Q: What does ML-r²SCAN give for the (210) surface of Na2ZnWO5 (space group P42/nnm)?
A: The ionization potential is 5.53 eV.

Q: What does ML-r²SCAN give for Ca2TiNbN4 (space group P-3)?
A: The shear modulus is 132 GPa.

Task: estimate the ML model of the study of a defect (r²SCAN, against HSE06's band edges) result for a Zn interstitial (Zn_i) in ThMo6Se2S6 (space group C2/m) (remark: further charges may be stable).
Answer: defect's formation energy in mid-gap, under the growth that favours it 1.83 eV

Q: What does ML-r²SCAN with HSE06 band edges give for CaSi2 on F-terminated diamond(111) (remark: this method failed a lab check)?
A: The electron barrier is 0.73 eV.

Task: estimate the ML-r²SCAN result for Ca2LaY2InCu2Au (space group Pmmn).
Answer: bulk modulus 50.2 GPa

Q: What does ML-r²SCAN+rVV10 with HSE06 band edges give for the HgCdO2(11-1)/Ca4Sb2O(001) interface?
A: The valence offset (film less substrate) is -2.09 eV.

Q: What does ML-r²SCANh give for Nd2YAlO6 (space group Cmc21)?
A: The electronic permittivity is 3.69.

Q: What does ML-r²SCAN give for the (11-21) surface of Nb2Ga (space group P-31m)?
A: The adsorption energy of H by r2SCAN is -1.27 eV.

Q: What does ML-r²SCAN and r²SCAN+rVV10 give for BaLaAgTe2Se (space group Cmcm)?
A: The electronic permittivity is 7.36.

Task: estimate the ML-r²SCAN with HSE06 band edges result for substitutional Br on the O site (BrO) in CaSiO3 (space group P-1) (growth conditions giving the lowest defect formation energy) (remark: further charges may be stable).
Answer: formation energy with Fermi level in mid gap 1.79 eV

Task: estimate the ML-r²SCAN+rVV10 result for In3Si8Bi3Te24Ir2 (space group P-1).
Answer: hole mass 1.21 m_e

Task: estimate the ML-r²SCAN+rVV10 with HSE06 band edges result for the potassium magnesium fluoride (110)–aluminum(111) interface.
Answer: electron barrier 2.50 eV